Within ML-r²SCAN, Zr5Ir3 (P63/mcm) is found to have a phonon contribution to the Helmholtz free energy (T = 100 K) of 18 meV atom⁻¹.
Within ML-r²SCAN, AuAg3Cl4 (Pmn21) is found to have a cell volume per atom of 25 Å³ per atom.
ordered Hf4.5Zr1.5TlZn (P1) was studied in ML-r²SCAN, where its density of states at the Fermi energy including spin-orbit interaction equals 0.8 per eV per atom.
Within ML-r2SCAN+U+rVV10, Ca4Ni3O12 (P-1) is found to have an estimated minimum direct band gap of 0.8 eV.